{"formula": "interface between iron(110) and magnesium oxide (001) (rock salt structure)", "xc": "ML-r²SCAN+rVV10", "remark": "this method failed a lab check", "interfacial work of separation [J/m²]": 1.0}